Estimates, from a fitted model

Table. ML-estimated band-gap energy [eV].
Cs2 Hf3 Mg1 Se12 Sn2 = 1.48
K1 Na2 O3 Sb1 = 3.64
Pd1 Se9 = 1.43
aluminium monosulfide = 2.64
Bi2CuS4 = 0.53
Ga1 Gd4 O9 Sb1 = 4.24
KNd₀.₀₂Gd₀.₉₈O₂ = 5.18
Ga3 Mn3 Nd1 Sb6 Te18 = 0.37